a-Zr0.9Al0.1O1.442N0.338 by ML-r2SCAN+rVV10 (remark: a learned potential made the glass) → energy of formation ΔEf -3.22 eV atom⁻¹